Surrogate-model predictions

Compound  Theory  Remark  Result
Pm-3m LaZn (110)/P63/mmc Ho (10-11) junction  ML-r²SCAN+rVV10  -  work of separation per unit area 2.1 J/m2
I4/m Ba2CaWO6 (110)/P63/mmc Na3P (0001) junction  ML-r²SCAN+rVV10  -  work of separation per unit area 1 J/m2
P4/nmm Ta2Se (001)/Cmcm ScGe2 (021) junction  ML-r²SCAN+rVV10  -  work of separation per unit area 0.5 J/m2
Fm-3m Pt (100)/Fd-3m Mg2GeO4 (110) junction  ML-r²SCAN+rVV10  this method failed a lab check: work of separation  work of separation per unit area 1.9 J/m2
F-43m BP (111)B/P-3m1 MgO2H2 (0001) junction  ML-r²SCAN+rVV10  -  work of separation per unit area 0.4 J/m2
W(110) on Sc-ended ScB2(0001) (aluminium diboride structure)  ML-r²SCAN+rVV10  this method has passed no lab check, and failed one on pairs that react  interface separation energy 4 J/m2
P6/mmm LaGa2 (10-12)/Pm-3m VRh3 (100) junction  ML-r²SCAN+rVV10  -  work of separation per unit area 3.4 J/m2
NiAl (110)/rutile-type GeO2 (101) interface  ML-r²SCAN+rVV10  this method failed a lab check: a work of adhesion's change between two substrates  interface separation energy 2.2 J/m2
P63/mmc Ru (10-10)/Cmcm Pd3S (111) junction  ML-r²SCAN+rVV10  -  work of separation per unit area 3.8 J/m2
Fm-3m SrCl2 (110)/Pm-3m BaZrO3 (110) junction  ML-r²SCAN+rVV10  -  work of separation per unit area 0.8 J/m2
Fddd TiGe2 (010)/I4/mcm Ta2Si (112) junction  ML-r²SCAN+rVV10  -  work of separation per unit area 3.9 J/m2
Im-3m K (111)/P42/mnm MoO2 (100) junction  ML-r²SCAN+rVV10  -  work of separation per unit area 1.6 J/m2